# Approximate values from a learned model for possibly hypothetical materials

At the ML-r²SCAN+rVV10 level, melt-quenched amorphous (TiO2)0.79(ZrO2)0.21 (remark: a learned potential made the glass) shows a volumetric mass density of 4.3 g cm⁻³. According to an ML model of a learned potential, amorphous Y46Sb45Al9 oxynitride with 23% N has a volumetric mass density of 5.1 g cm⁻³. At the ML model of a dielectric-dependent hybrid+SOC level, the AgTaO3/Ba0.5Sr0.5ZrO3 heterojunction on a (001) AgTa0.25Sb0.75O3 substrate (remark: this method failed a lab check) shows a conduction band offset E_c(Ba0.5Sr0.5ZrO3) − E_c(AgTaO3) of 1.3 eV. At the ML model of a dielectric-dependent hybrid+SOC level, the LaScO3/PbTiO3 heterojunction on a (001) BaZr0.75Ti0.25O3 substrate (remark: this method failed a lab check) shows a conduction band offset E_c(PbTiO3) − E_c(LaScO3) of -2.7 eV. According to ML-r²SCAN with hybrid band edges, the a-Ta0.9Nb0.1O2.5/InP interface (remark: a learned potential made the glass; this method failed a lab check) has a ΔE_c (Ta0.9Nb0.1O2.5 relative to InP) of 1.7 eV. At the ML-r²SCAN and r²SCAN+rVV10 level, tetragonal strontium telluride (SrTe3) in P-421m shows an ε_s of 27. At the ML-r2SCAN level, tetragonal intermetallic ZrTa2Fe3 in P4/mmm shows a modulus of rigidity (G) of 72 GPa. According to ML-r²SCAN+rVV10, orthorhombic C24H24Al2O6 in Pna21 has a predicted bandgap of 2.9 eV.